Estimated by a model fitted to DFT

estimated r²SCAN+rVV10 gives a film of orthorhombic AlGaN2(100) [wurtzite (11-20)] on cubic LiBr(110) a work of separation of 0.9 J/m².